HfTmRbSe₄ (P1̄, #2), selenium self-interstitial, in the growth that favours it most; ML-r2SCAN+rVV10 with HSE06 band edges (remark: further charges may be stable); formation energy with Fermi level in mid gap 1.09 eV
Cs₂GeW₃O₁₂ (C2, #5), oxygen-site vacancy, in the growth that favours it most; ML-r2SCAN with HSE06 band edges (remark: further charges may be stable); formation energy with Fermi level in mid gap -0.72 eV
Bi₂PbTe₄ (C2/c, #15), bismuth on the tellurium site, in the growth that favours it most; ML-r2SCAN+rVV10 with HSE06 band edges (remark: further charges may be stable); formation energy with Fermi level in mid gap 0.48 eV
nordenskiöldine (CaSnB₂O₆), oxygen-site carbon, in the growth that favours it most; ML-r2SCAN with HSE06 band edges (remark: further charges may be stable); formation energy with Fermi level in mid gap 4.86 eV
SiZnO₃ (Pbam, #55), interstitial nitrogen atom, in the growth that favours it most; ML-r2SCAN with HSE06 band edges (remark: further charges may be stable); formation energy with Fermi level in mid gap 5.41 eV
zinc aluminate (Fd3̄m, #227), zinc-site erbium, in the growth that favours it most; ML-r2SCAN with HSE06 band edges (remark: further charges may be stable); formation energy with Fermi level in mid gap 1.07 eV
HgRaTe₂ (I4̄2d, #122), interstitial boron atom; an ML model of the study of a defect (r2SCAN+rVV10, against HSE06's band edges) (remark: further charges may be stable); defect's formation energy in mid-gap, under the growth that favours it 2.94 eV
magnesium orthogermanate (C2/m, #12), interstitial iron atom; an ML model of the study of a defect (r2SCAN, against HSE06's band edges) (remark: further charges may be stable); defect's formation energy in mid-gap, under the growth that favours it 2.31 eV